Output of a DFT surrogate for materials that may not exist (not calculations):

Nb1 O6 P1 Sr1 (No. 143) (at T = 300 K) was studied in ML-r²SCAN, where its lattice contribution to thermal conductivity in the isotopically pure limit equals 3.15 W/(m·K).

Within ML-r2SCAN+rVV10, Al2 As1 P1 (No. 115) is found to have an isotopically pure average lattice thermal conductivity at room temperature (r2SCAN, BTE) of 68 W/(m·K).

Within ML-r²SCAN, BaWN3 (C2/m) (temperature: 300) is found to have an isotopically pure average lattice thermal conductivity at room temperature (r2SCAN, BTE) of 4.9 W/(m·K).

Be1 O10 Se1 Sr1 Ti2 Zn1 (No. 12) (at T = 300 K) was studied in ML-r²SCAN, where its lattice contribution to thermal conductivity in the isotopically pure limit equals 3.6 W/(m·K).

Within ML-r2SCAN+rVV10, CsKTe (P4/nmm) is found to have an isotopically pure average lattice thermal conductivity at room temperature (r2SCAN, BTE) of 0.84 W/(m·K).

Ca2 Cu1 Li7 N4 (No. 44) (at T = 300 K) was studied in ML-r²SCAN, where its lattice contribution to thermal conductivity in the isotopically pure limit equals 5.5 W/(m·K).

Within ML-r2SCAN+rVV10, Ag2 Ge1 S2 Se2 Zn1 (No. 5) (at T = 300 K) is found to have a lattice contribution to thermal conductivity in the isotopically pure limit of 0.54 W/(m·K).

Within ML-r2SCAN+rVV10, Ba4 K1 P4 Rb3 S16 (No. 20) is found to have an isotopically pure average lattice thermal conductivity at room temperature (r2SCAN, BTE) of 0.45 W/(m·K).

Within ML-r²SCAN, Hf1 O5 Te1 (No. 6) (at T = 300 K) is found to have a lattice contribution to thermal conductivity in the isotopically pure limit of 9.8 W/(m·K).

Mg6MnO8 (Pm) was studied in ML-r²SCAN, where its isotopically pure average lattice thermal conductivity at room temperature (r2SCAN, BTE) equals 16.6 W/(m·K).

Within ML-r²SCAN, Li3TaNb2O6 (P-6m2) (temperature: 300) is found to have an isotopically pure average lattice thermal conductivity at room temperature (r2SCAN, BTE) of 17.5 W/(m·K).

Within ML-r²SCAN, SrPb3S4 (R-3m) (at 300 K) is found to have a lattice contribution to thermal conductivity in the isotopically pure limit of 1.27 W/(m·K).

Ga2 Ge1 Te1 (No. 122) (temperature: 300) was studied in ML-r²SCAN, where its isotopically pure average lattice thermal conductivity at room temperature (r2SCAN, BTE) equals 11.0 W/(m·K).

Within ML-r²SCAN, I4 Ir1 Nd2 O6 Rb2 S1 (No. 6) (temperature: 300) is found to have an isotopically pure average lattice thermal conductivity at room temperature (r2SCAN, BTE) of 0.49 W/(m·K).

Within ML-r²SCAN, B1 In1 S3 (No. 14) (at T = 300 K) is found to have a lattice contribution to thermal conductivity in the isotopically pure limit of 1.05 W/(m·K).

Ge2 K2 Se3 (No. 12) (at T = 300 K) was studied in ML-r2SCAN+rVV10, where its lattice contribution to thermal conductivity in the isotopically pure limit equals 1.03 W/(m·K).